Rough figures, taken from calculations and perturbed at random.

The migration barrier in the (1 0 0) plane obtained with approximate DFT (r2SCAN) for the Cl–vacancy pair moving on the O sublattice in monoclinic ZrO2 (singly positive) (remark: At the highest saddle the closed shell isn't the lowest electronic state) is 2.75 eV.
Based on approximate hybrid DFT (HSE06), the migration barrier in the (1 0 0) plane for migration of the Ar interstitial in monoclinic ZrO2 (net charge 0) is estimated at 2.5 eV.
For the migration energy (Em) for three-dimensional transport for Ti migration by the interstitial mechanism in ZnTe (F-43m, zinc-blende, charge +2, unpaired electrons: 2), the approximate DFT (r2SCAN) value is about 1.7 eV.
For the migration barrier along [0 0 1] for migration of the S interstitial in β-Si3N4 (doubly negative), the approximate hybrid DFT (HSE06) value is about 0.14 eV.
When the N–vacancy pair moving on the Se sublattice in ZnSe (singly negative) is treated with approximate DFT (r2SCAN), the migration energy (Em) for three-dimensional transport is about 2.2 eV.
The migration barrier along [0 0 1] for the Nb–vacancy pair moving on the Zr sublattice in monoclinic ZrO2 (triply negative), according to approximate DFT (r2SCAN), is 3.18 eV.
The approximate DFT (r2SCAN) value of the migration barrier along [0 0 1] for migration of the W interstitial in ordered ferroelectric HfZrO4 (doubly positive) is about 3.04 eV.
For migration of the Ga interstitial in corundum Al2O3 (singly positive), the migration energy (Em) for three-dimensional transport expected from approximate DFT (r2SCAN) is 2.7 eV.
The short answer is that the approximate hybrid DFT (HSE06) migration energy (Em) for three-dimensional transport for migration of the Pt interstitial in GaSb (net charge 0) is about 0.0 eV.
